Compound & Method & Remark & Rigid work of separation [J/m²] \\
\hline
Ti₃V deposited on HfO₂ & ML-r²SCAN & a learned potential made the glass & 4.2 \\
Tc₃Ti deposited on ZrO₂ & ML-r²SCAN & a learned potential made the glass & 3.2 \\
Ba₃Ti deposited on HfSiO₄, interfacial oxygen 7 nm⁻² & ML-r²SCAN & a learned potential made the glass & 2.5 \\
AgW deposited on SiO₂ & ML-r²SCAN & a learned potential made the glass & 0.4 \\
Pt₃Sc deposited on Al₂O₃, interfacial oxygen 2 nm⁻² & ML-r²SCAN & a learned potential made the glass & 2.7 \\
crystalline AgIr deposited on HfO₂ & ML-r²SCAN & a learned potential made the glass & 1.1 \\
crystalline VMoC2 on amorphous HfSiO4 & ML-r²SCAN & a learned potential made the glass & 0.7 \\
Zn₃Ir deposited on HfO₂ & ML-r²SCAN & a learned potential made the glass & 1.3 \\